Machine-learned estimates follow: all values approximate what the named method would give, and none is a calculation or measurement. Some random noise has been added.

Property: trap binding energy (last interstitial only, all species neutral, positive if trapped); system: the complex formed when Cl at an interstitial site joins a single InV defect in Si-I; surrogate HSE06 hybrid DFT value: 3.13 eV.
Property: binding energy for neutral defects (> 0 is attractive); system: P on Mo's site next to interstitial vanadium in 2H-MoS2 (P63/mmc); surrogate HSE06 hybrid DFT value: 3.5 eV.
In this work, the binding energy (positive if they attract) (between neutral defects) for a Co–Si defect pair (Co_i–Si_N) in GaN at the surrogate HSE06 hybrid DFT level is about 3.9 eV.
Note on an interstitial ruthenium atom next to a substitutional lithium impurity at the boron site (Ruᵢ–Li_B) in c-BN: association energy (energy cost of separating the pair) for neutral pair from neutral constituents with surrogate HSE06 hybrid DFT is 7.0 eV.
Evaluating the segregation energy (energy change on moving the dopant from inside the semiconductor to its most stable interface site) for one Mo atom in an interstitial position at the interface of Pb (fcc) on SiGe(110) (remark: an idealized interface) with surrogate r2SCAN meta-GGA gives -1.1 eV.
